Machine-learning estimates, not calculations

monoclinic HfO<sub>2</sub>, interstitial indium diffusion, +3 charge state / ML-predicted r²SCAN / migration barrier: 2.34 eV
LaAlO3 in R-3c, S migration by the interstitial mechanism, rhombohedral, charge -2 / ML-estimated HSE / migration barrier: 1.42 eV